ML estimates for materials that may not exist.

At the ML-r2SCAN+rVV10 level, amorphous Al86P14 oxide (remark: a learned potential made the glass) shows a density of 3.02 g cm⁻³.
At the ML-DFT-r2SCAN level, the Ca4GaIr3Pd4Rh4(10-10) surface (R3) shows a work function of 3.49 eV.